About these data: all values are estimated by a machine-learned model of the named method and are neither calculated nor measured. Some random noise has been added.

When the Mo_Sn-Liᵢ associate in α-OSn (P4/nmm, no. 129) is treated with surrogate DFT-HSE06, the binding energy Eb for neutral pair from neutral constituents (> 0 is attractive) is 1.0 eV.
With surrogate DFT-HSE06, the binding energy E$_b$ for neutral pair from neutral constituents (energy cost of separating the pair) for the Au interstitial next to Ga at the Zn position in ZnTe is 1.05 eV.
The short answer is that the surrogate DFT-HSE06 complex binding energy (isolated defects minus complex) for neutral defects for a Bi–Cr defect pair (Bi_O–Crᵢ) in alpha-quartz SiO₂ (No. 154) is 3.34 eV.
With exchange and correlation described by surrogate DFT-HSE06, the binding energy for neutral pair from neutral constituents (positive = bound) for the Au_i–Zn_Ti complex in anatase TiO2 is about 1.4 eV.
Checked the surrogate DFT-HSE06 binding energy E_b for neutral pair from neutral constituents (energy cost of separating the pair) for Bi on F's site next to Mn on Ca's site in CaF2 (Fm-3m) and got about 7.86 eV.
